ML estimates.

an ML model of a dielectric-dependent hybrid + spin-orbit coupling predicts that the β-Al$_{1.25}$Ga$_{0.75}$O$_3$–β-Ga$_2$O$_3$ heterointerface on a ($\bar{2}$01) β-Al$_{0.5}$Ga$_{1.5}$O$_3$ substrate (remark: this method failed a lab check) has a CBO (β-Ga$_2$O$_3$ relative to β-Al$_{1.25}$Ga$_{0.75}$O$_3$) of -1.07 eV.

ML-HSE06 on a learned potential's paths gives Mg vacancy (V$_\text{Mg}$) diffusion in CsLuMgTe$_3$ in Cmcm (ion charge: 1, path: the easiest) a migration energy barrier of 1.08 eV.

ML-DFT-r2SCAN gives SrSc$_2$Se$_4$ in Cccm a shear modulus G of 31.2 GPa.

ML-DFT-r2SCAN predicts that NbVO$_5$ in P2$_1$/c (remark: without LO-TO splitting) has a highest-frequency Γ mode without LO–TO splitting of 1052 cm⁻¹.

ML-DFT-r2SCAN gives ScNiGe$_3$ in Iba2 a predicted band-gap energy of 0.00 eV.

ML-DFT-r2SCAN gives a neutral Sb vacancy in YScSb2 in Fd-3m (Sb-rich) a defect formation energy of 3.30 eV.

ML-DFT-HSE06 predicts that MgHfPd2Sb2 in I-42d has a predicted band-gap energy of 0.29 eV.

ML-DFT-r2SCAN gives Ba$_2$Li$_3$Cu$_4$Au$_3$ in Cm a Drude plasma frequency calculated with r2SCAN of 3.63 eV.

ML-r2SCAN+rVV10 gives ZrNb$_2$P in Cmcm a shear modulus G of 94 GPa.

ML-r2SCAN+rVV10 predicts that the indium–barium anti-site defect pair in BaInAs in P3m1 (charge: 0) has an E$_f$ (close antisite pair) of 2.08 eV.

ML-DFT-r2SCAN predicts that Nb$_3$Mo$_3$P$_4$N$_4$ in P4mm has a predicted band-gap energy of 0.00 eV.

ML-HSE06 + spin-orbit coupling predicts that InAs0.1875P0.375Sb0.4375/In0.5625Al0.3125Ga0.125As0.875Sb0.125 on In0.82Al0.18As(001) (remark: this method failed a lab check) has a CBO (In$_{0.5625}$Al$_{0.3125}$Ga$_{0.125}$As$_{0.875}$Sb$_{0.125}$ relative to InAs$_{0.1875}$P$_{0.375}$Sb$_{0.4375}$) of 0.03 eV.